Estimates, from a fitted model

# ML-estimated lattice constant c [nm]; ML-estimated bulk modulus [GPa]
TmKO2 (#166) is 2.033, 88
CaFe1.27Si2Rh0.73 (I4/mmm) is 1.045, 108
Co0.8Pd0.2I2 (#164) is 0.923, 15.3
Rb6OF4 (#167) is 1.247, 25.7
SnAl6Te10 (#154) is 1.277, 24.7
MgNaP (#129) is 0.674, 41.9
SnTb2Ge2 (#127) is 0.503, 73
Hg6Rb2S7 (#102) is 0.4745, 37.3
Mg4Eu8Ba5O21 (#87) is 0.792, 114
CuGeNbSb (#129) is 0.919, 127
Fe2ScSb2 (#139) is 0.970, 74
Sc2GaRh5C2 (P4/mbm) is 0.3641, 214
LiZnB3H12 (R3) is 0.928, 13.1
K3Mo2F9 (P63/mmc) is 0.947, 34.8
Cu3Na3P2 (#166) is 1.692, 38.9
Nb0.83Ta0.17S2 (#160) is 2.031, 57
CeGe2Rh2 (#129) is 0.998, 124
GdGe2O9 (#141) is 1.020, 72
SnCl3 (P63/mcm) is 1.246, 13.3
BaH12Cl2O6 (#150) is 0.4899, 21.8
CrLiBaF6 (#163) is 0.928, 49.9
AsTe0.8Gd0.2 (#164) is 1.600, 42.7
Ta4KO5Br (#123) is 1.098, 124
Mo8O23Sr8 (I4/mmm) is 0.811, 183